Output of a DFT surrogate for real and hypothetical materials (not calculations):

With an ML model of a dielectric-dependent hybrid + spin-orbit coupling, we obtain for the SrZrO3–KNbO3 heterointerface on a (001) LaAl0.25In0.75O3 substrate (remark: this method failed a lab check) a conduction band lineup (KNbO3 measured from SrZrO3) of -2.52 eV.